Read every value below as a machine-learned estimate of what the stated method would give, not as a calculation or measurement. Some random noise has been added.

The estimated HSE06 functional places the neutral-state binding energy for an interstitial H atom next to F at a site normally held by As in BAs (F-43m) at about 3.0 eV.
System: Ti at an interstitial site and the N_i defect in adjacent positions in the bixbyite In2O3 lattice; functional: estimated HSE06; neutral-state binding energy: about 4.30 eV.
The defect binding energy (pair and separate parts all uncharged, positive means bound) that estimated HSE06 assigns to the 1NN complex of a single P atom replacing C with the Ru-on-Si substitution in SiC (F-43m) is 2.7 eV.
For Fe at an interstitial site adjacent to Ag at an interstitial site in fluorite CeO2, estimated HSE06 gives the defect-pair binding energy (all species neutral, positive for attraction) as about 1.1 eV.
Estimated HSE06 puts the defect-defect binding energy for a defect pair in In0.5Ga0.5As, with In and Ga in alternate (001) planes (the real alloy is mostly random) with H at a site normally held by As next to the Br_As substitutional defect (remark: all defects neutral) at 1.3 eV.
Estimated HSE06 puts the defect-defect binding energy for bixbyite Sc2O3 containing a single Nb interstitial and a single Mn atom replacing Sc as nearest neighbours (remark: all defects neutral) at 3.5 eV.
Within the estimated HSE06 approximation, the pairing energy (isolated neutral defects minus neutral pair, positive if bound) for monolayer MoSe2 containing one N atom adsorbed on the sheet and a single Zr adatom as nearest neighbours takes the value about 1.9 eV.
Property: binding energy (drop in energy from two distant neutral defects to one neutral pair); system: HfSiO4 (I41/amd) containing one B atom in an interstitial position and the Zn_i defect as nearest neighbours; estimated HSE06 value: -0.01 eV.
Checked the estimated HSE06 pairing energy (isolated neutral defects minus neutral pair, positive if bound) for an interstitial Cl atom as a nearest neighbour of a single O atom replacing C in 4H-SiC and got about 4.8 eV.
If you need the neutral-pair binding energy (positive when the pair is more stable than its separate neutral parts) for an interstitial Zn atom paired with the Br_O substitutional defect at nearest-neighbour distance in BeO (P63mc), estimated HSE06 gives -1.6 eV.
Our estimated HSE06 estimate of the pair binding energy for the first-neighbour pair formed by an extra Co atom between lattice sites and the As_S substitutional defect in bulk 2H-WS2 (remark: all defects neutral) is 1.6 eV.
The estimated HSE06 functional places the pairwise binding energy for one Sb atom in place of a host Zn atom as a nearest neighbour of Au on the Zn sublattice in ZnTe (remark: all defects neutral) at 2.06 eV.
The estimated HSE06 binding energy (neutral pair relative to its separate neutral parts, positive if bound) for a single Cr atom replacing Ti paired with interstitial vanadium at nearest-neighbour distance in tetragonal SrTiO3 is about 4.1 eV.
For substitutional Sb on the Sr site with Sc occupying one Sr site as its nearest neighbour in SrTiO3 (I4/mcm), the neutral-state binding energy expected from estimated HSE06 is 0.4 eV.
For a system consisting of C substituting for O and Ru at an interstitial site side by side in ZrO2 (P21/c), the estimated HSE06 neutral-pair binding energy (positive when the pair is more stable than its separate neutral parts) is 4.8 eV.
